Machine-learning estimates, not calculations

When In on Hf's site next to a vacancy of Hf in monoclinic HfO2 (P21/c) is calculated with estimated HSE06, the fixed-charge binding energy (q = -3) is 0.08 eV.